CsBiCuCl₆ (space group C2) was studied in ML-r2SCAN+rVV10 shifted to the HSE06 gap, where its threshold energy for direct absorption of 10 per micrometer equals 3.7 eV.

Th₄PtO₁₀ (space group I4/m) was studied in ML-r2SCAN shifted to the HSE06 gap, where its threshold energy for direct absorption of 10 per micrometer equals 4.4 eV.